Approximate values from a learned model for known or invented materials.

Calculations on a crystalline Mo3NbC4/amorphous ZrO2 gate stack, with 7 O/nm² at the interface with ML-r2SCAN (remark: a learned potential made the glass; this method failed a lab check) yield an effective work function (EWF) of 4.36 eV.
With ML-r2SCAN, we obtain for Co3Cd on amorphous HfSiO4 (remark: a learned potential made the glass; this method failed a lab check) an effective work function (EWF) of 4.09 eV.